gallium antimonide/In0.4375Al0.5625As0.75Sb0.25, (001) orientation, at the in-plane lattice constant of InP was studied in ML-HSE06 + spin-orbit coupling (remark: this method failed a lab check), where its electron barrier from the first layer into the second equals -0.25 eV. Si0.65625Ge0.21875Sn0.125/magnesium sulfide, (110) orientation, at the in-plane lattice constant of Ge was studied in ML-HSE06 + spin-orbit coupling (remark: this method failed a lab check), where its electron barrier from the first layer into the second equals 0.66 eV. In0.375Ga0.625As0.625P0.375/AlAs0.25P0.75, (001) orientation, at the in-plane lattice constant of GaAs0.9375P0.0625 was studied in ML-HSE06 + spin-orbit coupling (remark: this method failed a lab check), where its electron barrier from the first layer into the second equals -0.12 eV. Within ML-HSE06 + spin-orbit coupling, In0.4375Al0.375Ga0.1875As/AlSb on InP(001) (remark: this method failed a lab check) is found to have an electron barrier from the first layer into the second of 0.50 eV. Al0.0625Ga0.9375As/In0.375Al0.3125Ga0.3125P, (001) orientation, at the in-plane lattice constant of In0.28Al0.72As was studied in ML-HSE06 + spin-orbit coupling (remark: this method failed a lab check), where its electron barrier from the first layer into the second equals 0.27 eV. AlAs0.375Sb0.625/zinc telluride, (001) orientation, at the in-plane lattice constant of InP was studied in ML-HSE06 + spin-orbit coupling (remark: this method failed a lab check), where its electron barrier from the first layer into the second equals 0.39 eV. GaAs0.0625Sb0.9375/Al0.9375Ga0.0625As0.5625Sb0.4375, (001) orientation, at the in-plane lattice constant of GaSb was studied in ML-HSE06 + spin-orbit coupling (remark: this method failed a lab check), where its electron barrier from the first layer into the second equals 0.18 eV. gallium antimonide/In0.875Ga0.125P0.8125Sb0.1875, (001) orientation, at the in-plane lattice constant of GaSb was studied in ML-HSE06 + spin-orbit coupling (remark: this method failed a lab check), where its electron barrier from the first layer into the second equals -0.49 eV. Within ML-HSE06 + spin-orbit coupling, In0.75Ga0.25As/aluminum arsenide, (001) orientation, at the in-plane lattice constant of In0.75Al0.25As (remark: this method failed a lab check) is found to have an electron barrier from the first layer into the second of 0.77 eV. Within ML-HSE06 + spin-orbit coupling, In0.625Al0.375As/Zn0.5Cd0.5Se, (001) orientation, at the in-plane lattice constant of InP (remark: this method failed a lab check) is found to have an electron barrier from the first layer into the second of -0.14 eV. Si0.4375Ge0.4375Sn0.125/germanium, (110) orientation, at the in-plane lattice constant of Ge was studied in ML-HSE06 + spin-orbit coupling (remark: this method failed a lab check), where its electron barrier from the first layer into the second equals 0.11 eV. Within ML-HSE06 + spin-orbit coupling, Al0.9375Ga0.0625As0.4375Sb0.5625/MgSe0.9375Te0.0625, (001) orientation, at the in-plane lattice constant of GaAs (remark: this method failed a lab check) is found to have an electron barrier from the first layer into the second of 0.07 eV. Within ML-HSE06 + spin-orbit coupling, Si0.25Ge0.75/In0.1875Al0.1875Ga0.625As on In0.125Al0.875As(001) (remark: this method failed a lab check) is found to have an electron barrier from the first layer into the second of 0.05 eV. Al0.25Ga0.75N/In0.1875Al0.125Ga0.6875N on Al0.625Ga0.375N(0001) was studied in ML-HSE06 + spin-orbit coupling (remark: this method failed a lab check), where its electron barrier from the first layer into the second equals -0.71 eV. Ge/MgS0.6875Se0.3125 on GaAs(001) was studied in ML-HSE06 + spin-orbit coupling (remark: this method failed a lab check), where its electron barrier from the first layer into the second equals 0.42 eV. Ge/Zn0.4375Mg0.5625S0.5625Te0.4375 on GaAs(001) was studied in ML-HSE06 + spin-orbit coupling (remark: this method failed a lab check), where its electron barrier from the first layer into the second equals 0.40 eV. Within ML-HSE06 + spin-orbit coupling, Zn0.8125Mg0.1875S0.1875Te0.8125/In0.4375Al0.5625As0.375Sb0.625, (001) orientation, at the in-plane lattice constant of ZnTe (remark: this method failed a lab check) is found to have an electron barrier from the first layer into the second of -0.22 eV. In0.8125Ga0.1875As/In0.125Al0.1875Ga0.6875As0.75Sb0.25, (001) orientation, at the in-plane lattice constant of GaAs was studied in ML-HSE06 + spin-orbit coupling (remark: this method failed a lab check), where its electron barrier from the first layer into the second equals 0.68 eV. In0.375Al0.625As0.1875P0.8125/In0.4375Al0.0625Ga0.5P on GaAs(110) was studied in ML-HSE06 + spin-orbit coupling (remark: this method failed a lab check), where its electron barrier from the first layer into the second equals 0.14 eV. In0.3125Al0.3125Ga0.375N/GaN on AlN(0001) was studied in ML-HSE06 + spin-orbit coupling (remark: this method failed a lab check), where its electron barrier from the first layer into the second equals 0.58 eV. germanium/GaAs0.625P0.375, (001) orientation, at the in-plane lattice constant of In0.25Ga0.75As was studied in ML-HSE06 + spin-orbit coupling (remark: this method failed a lab check), where its electron barrier from the first layer into the second equals 0.24 eV. gallium arsenide/In0.5Ga0.5As, (001) orientation, at the in-plane lattice constant of GaAs0.375P0.625 was studied in ML-HSE06 + spin-orbit coupling (remark: this method failed a lab check), where its electron barrier from the first layer into the second equals -0.41 eV. In0.5625Al0.1875Ga0.25As/In0.875Ga0.125P on InP(001) was studied in ML-HSE06 + spin-orbit coupling (remark: this method failed a lab check), where its electron barrier from the first layer into the second equals 0.16 eV. In0.4375Ga0.5625As/Al0.5625Ga0.4375As, (110) orientation, at the in-plane lattice constant of InP was studied in ML-HSE06 + spin-orbit coupling (remark: this method failed a lab check), where its electron barrier from the first layer into the second equals 0.60 eV. GaAs0.875Sb0.125/Al0.375Ga0.625As, (110) orientation, at the in-plane lattice constant of InP was studied in ML-HSE06 + spin-orbit coupling (remark: this method failed a lab check), where its electron barrier from the first layer into the second equals 0.32 eV. Within ML-HSE06 + spin-orbit coupling, gallium phosphide/Al0.375Ga0.625P, (001) orientation, at the in-plane lattice constant of In0.625Al0.3125Ga0.0625P (remark: this method failed a lab check) is found to have an electron barrier from the first layer into the second of -0.04 eV. Si0.84375Ge0.15625/Si0.5Ge0.5, (001) orientation, at the in-plane lattice constant of Si was studied in ML-HSE06 + spin-orbit coupling (remark: this method failed a lab check), where its electron barrier from the first layer into the second equals 0.13 eV. Within ML-HSE06 + spin-orbit coupling, Si0.59375Ge0.40625/GaAs0.25Sb0.75, (001) orientation, at the in-plane lattice constant of In0.0625Al0.9375As (remark: this method failed a lab check) is found to have an electron barrier from the first layer into the second of 0.48 eV. Within ML-HSE06 + spin-orbit coupling, Al0.875Ga0.125P0.6875Sb0.3125/gallium phosphide, (001) orientation, at the in-plane lattice constant of GaP (remark: this method failed a lab check) is found to have an electron barrier from the first layer into the second of 0.63 eV. Si0.53125Ge0.46875/Ge on Si0.40625Ge0.59375(001) was studied in ML-HSE06 + spin-orbit coupling (remark: this method failed a lab check), where its electron barrier from the first layer into the second equals 0.30 eV. In0.5Ga0.5As/In0.375Al0.625As, (001) orientation, at the in-plane lattice constant of In0.1875Ga0.8125P was studied in ML-HSE06 + spin-orbit coupling (remark: this method failed a lab check), where its electron barrier from the first layer into the second equals 0.30 eV. Within ML-HSE06 + spin-orbit coupling, GaAs0.125Sb0.875/InSb on In0.9375Al0.0625As(001) (remark: this method failed a lab check) is found to have an electron barrier from the first layer into the second of -0.03 eV.